Output of a DFT surrogate (not first-principles results).

amorphous Ge12Sb12Se64Te12 was studied in ML-r²SCAN+rVV10 (remark: a learned potential made the glass), where its average coordination number equals 2.4.